Surrogate-model predictions

Calculations on Cmce CoGe2(110) on Ima2 Sr2In2O5(100) with ML-predicted r2SCAN+rVV10 (remark: this method failed a lab check: work of separation) yield an ideal work of separation of 2.95 J/m2.

Calculations on hexagonal BeO(10$\bar{1}$0) covered by cubic TiRu(110) with ML-predicted r2SCAN+rVV10 (remark: this method failed a lab check: work of separation) yield an ideal work of separation of 2.03 J/m2.

Calculations on TiSi$_2$(010) [Cmcm] covered by orthorhombic Ta$_5$B$_6$(010) with ML-predicted r2SCAN+rVV10 yield an ideal work of separation of 4.47 J/m2.

Calculations on Pb(001) on AlF3(10−10) (rhombohedral trifluoride structure) with ML-predicted r2SCAN+rVV10 (remark: this method failed a lab check: a work of adhesion's change between two substrates) yield an ideal work of separation of 0.22 J/m2.

Calculations on cubic Nb$_3$Ge(100) covered by MAX-phase Ti$_2$GaN(0001) with ML-predicted r2SCAN+rVV10 yield an ideal work of separation of 4.4 J/m2.

Calculations on monoclinic HfZrO$_4$(001) [ferroelectric hafnia (100)] covered by bcc Ra(110) with ML-predicted r2SCAN+rVV10 (remark: this method failed a lab check: work of separation) yield an ideal work of separation of 0.97 J/m2.

Calculations on cubic Nb$_3$Pt(100) covered by hexagonal Nb$_2$AlC(0001) with ML-predicted r2SCAN+rVV10 yield an ideal work of separation of 5.26 J/m2.

Calculations on monoclinic BiO$_2$(001) covered by tetragonal CuAlSe$_2$(110) with ML-predicted r2SCAN+rVV10 yield an ideal work of separation of 1.27 J/m2.

Calculations on cubic SrTl(111) covered by cubic YPd$_3$(100) with ML-predicted r2SCAN+rVV10 yield an ideal work of separation of 2.52 J/m2.

Calculations on cubic CsCl(100) covered by cubic Fe$_3$O$_4$(100) with ML-predicted r2SCAN+rVV10 (remark: this method failed a lab check: work of separation) yield an ideal work of separation of 0.67 J/m2.

Calculations on tetragonal Nb$_5$Se$_4$(100) covered by hexagonal Hf(10$\bar{1}$0) with ML-predicted r2SCAN+rVV10 yield an ideal work of separation of 1.84 J/m2.

With ML-predicted r2SCAN+rVV10, we obtain for orthorhombic TlF(100) covered by tetragonal Sr$_3$SiO$_5$(110) an ideal work of separation of 0.65 J/m2.

Calculations on P6/mmm TaB2(10-11) on F-43m GaSb(111)B with ML-predicted r2SCAN+rVV10 (remark: this method failed a lab check: work of separation) yield an ideal work of separation of 1.27 J/m2.

With ML-predicted r2SCAN+rVV10, we obtain for hexagonal MoTe$_2$(0001) covered by cubic MgPd(110) (remark: this method failed a lab check: work of separation) an ideal work of separation of 0.92 J/m2.

Calculations on CaCu5-type ThIr$_5$(10$\bar{1}$0) covered by hexagonal Zr(0001) with ML-predicted r2SCAN+rVV10 yield an ideal work of separation of 5.51 J/m2.

Calculations on δ-NbN(100) covered by CaCu5-type ThIr$_5$(10$\bar{1}$0) with ML-predicted r2SCAN+rVV10 yield an ideal work of separation of 3.37 J/m2.

With ML-predicted r2SCAN+rVV10, we obtain for Fm-3m Na2S(111) on Fm-3m Be2C(111) an ideal work of separation of 0.28 J/m2.

Calculations on TiSi$_2$(010) [Cmcm] covered by cubic LaH$_2$(111) with ML-predicted r2SCAN+rVV10 yield an ideal work of separation of 2.38 J/m2.

Calculations on hexagonal ZnS(10$\bar{1}$0) covered by hexagonal Sr(0001) with ML-predicted r2SCAN+rVV10 (remark: this method failed a lab check: work of separation) yield an ideal work of separation of 1.29 J/m2.

With ML-predicted r2SCAN+rVV10, we obtain for orthorhombic SrN$_6$(011) covered by trigonal Sc$_2$C(01$\bar{1}$1) (remark: this method failed a lab check: work of separation) an ideal work of separation of 1.46 J/m2.

With ML-predicted r2SCAN+rVV10, we obtain for orthorhombic Al$_4$CO$_4$(010) covered by fcc Au(100) (remark: this method failed a lab check: work of separation) an ideal work of separation of 1.09 J/m2.

Calculations on Fm-3m Rh(100) on Pm-3m YAg(100) with ML-predicted r2SCAN+rVV10 yield an ideal work of separation of 4.62 J/m2.

Calculations on tetragonal TiH$_2$(101) covered by tetragonal YSi$_2$(001) with ML-predicted r2SCAN+rVV10 yield an ideal work of separation of 2.03 J/m2.

With ML-predicted r2SCAN+rVV10, we obtain for Pt(001) on HfO2(001) (tetragonal zirconia structure) (remark: this method failed a lab check: a work of adhesion's change between two substrates) an ideal work of separation of 1.32 J/m2.

With ML-predicted r2SCAN+rVV10, we obtain for trigonal CaZn$_2$P$_2$(0001) covered by hexagonal Pt$_2$B(0001) (remark: this method failed a lab check: work of separation) an ideal work of separation of 2.35 J/m2.

With ML-predicted r2SCAN+rVV10, we obtain for rhombohedral BaTiF$_6$(11$\bar{2}$0) covered by hexagonal Re(0001) (remark: this method failed a lab check: work of separation) an ideal work of separation of 0.63 J/m2.

With ML-predicted r2SCAN+rVV10, we obtain for cubic CsCl(110) covered by cubic ZrRh$_3$(100) (remark: this method failed a lab check: work of separation) an ideal work of separation of 0.7 J/m2.

With ML-predicted r2SCAN+rVV10, we obtain for P6/mmm TiB2(10-12) on Fdd2 Ba3P4(110) (remark: this method failed a lab check: work of separation) an ideal work of separation of 2.33 J/m2.

Calculations on trigonal BeF$_2$(10$\bar{1}$1) covered by cubic Ca$_3$SnO(110) with ML-predicted r2SCAN+rVV10 yield an ideal work of separation of 1.24 J/m2.

Calculations on the Ca(001)/O-terminated delafossite-structured PdCoO$_2$(0001) interface with ML-predicted r2SCAN+rVV10 (remark: this method has passed no lab check, and failed one on pairs that react) yield an ideal work of separation of 4.91 J/m2.

Calculations on cubic Cu$_3$TaS$_4$(110) covered by orthorhombic Ca$_3$SiO(100) with ML-predicted r2SCAN+rVV10 yield an ideal work of separation of 1.48 J/m2.

Calculations on orthorhombic Si$_2$N$_2$O(100) covered by cubic LaRu$_2$(111) with ML-predicted r2SCAN+rVV10 (remark: this method failed a lab check: work of separation) yield an ideal work of separation of 3.2 J/m2.